Rough figures, taken from calculations and perturbed at random

| Crystal | Symmetry | Case | Functional | Remark | Result |
|---|---|---|---|---|---|
| α-GaN | - | Mg_Ga-Ga_i pair | approximate HSE06 | Mg_Ga–Ga_i(+2) has rearranged away from the named sites | binding energy for Mg_Ga(-1) + Ga_i(+3) → Mg_Ga–Ga_i(+2) 3.89 eV |
| 4H-SiC | P63mc | B on Si's site next to vanadium (V, which isn't a vacancy) on Si's site | approximate hybrid DFT (HSE06) | - | E_bind (positive means attraction) for B_Si′ + vanadium_Si′ -> (B_Si–vanadium_Si)′′ -0.12 eV |
| baddeleyite-type HfO2 | - | C on O's site next to interstitial H | approximate HSE06 | - | charge-neutral pair binding energy 3.79 eV |
| diamond cubic Si | - | nearest-neighbour configuration of substitutional Sn on the Si site and Pt on the Si sublattice | approximate HSE06 | - | binding energy for all-neutral constituents -0.08 eV |
| crystalline InGaZnO4, with Ga and Zn ordered in rows | - | Al on the Ga site paired with substitutional Sn on the Ga sublattice | approximate HSE06 | - | equilibrium binding energy at the valence band's top 0.09 eV |
| monoclinic ZrO2 | P21/c | silicon on the zirconium site beside a carbon atom occupying an oxygen site | approximate HSE06 | - | charge-neutral pair binding energy 1.97 eV |
| wurtzite ZnO | P63mc | Ag substituting for Zn next to the Zn monovacancy | approximate HSE06 | - | binding energy of the pair in charge state -3 -0.82 eV |
| fluorite CaF2 | - | Na_Ca-F_i complex | approximate HSE06 | - | charge-neutral pair binding energy 0.92 eV |
| beta-Si3N4 | - | Al on Si's site next to interstitial H | approximate HSE06 | - | binding energy (positive if they attract) (Al_Si(-1) + H_i(+1) → Al_Si–H_i(0)) 1.71 eV |
| HfSiO4 | I41/amd | B on Si's site next to Ti on Hf's site | approximate HSE06 | the host may rearrange around B_Si–Ti_Hf(+1) | fixed-charge binding energy (q = +1) 0.11 eV |
| β-Ga2O3 | - | nearest-neighbour configuration of Al on the Ga sublattice and N occupying one O site | approximate HSE06 | - | binding energy (positive if they attract) (Al_Ga(0) + N_O(0) → Al_Ga–N_O(0)) -0.05 eV |
| cubic BN | - | H interstitial and H at an interstitial site on neighbouring sites | approximate HSE06 | - | complex binding energy with E_F at the valence band's top -0.09 eV |